Compound, Symmetry, System, Functional, Remark, Result
LaY4Zr5 intermetallic, "P4/mmm, #123", -, ML-r²SCAN, -, estimated bandgap energy 0.00 eV
GeBi2Te4, "R-3m, #166", "migration of the Ge vacancy, ion charge: 2, path: the easiest", ML-HSE06 on a learned potential's paths, -, activation barrier for hopping 1.57 eV
amorphous Hf0.53Zn0.4La0.07O1.57, -, -, ML-r2SCAN with HSE06's shift, a learned potential made the glass; this method failed a lab check, estimated Tauc optical gap 4.71 eV
Zr3Os3SiS2, "P-62m, #189", -, ML-PBEsol, -, formation energy -0.89 eV/atom